- monolayer MoSi$_2$N$_4$ on a Re(10$\bar{1}$0) electrode: ML-r2SCAN+rVV10 work per unit area to rigidly separate the interface 0.5 J m⁻²
- monolayer ZrSe2 on Rh(110): ML-r2SCAN+rVV10 work per unit area to rigidly separate the interface 1.8 J m⁻²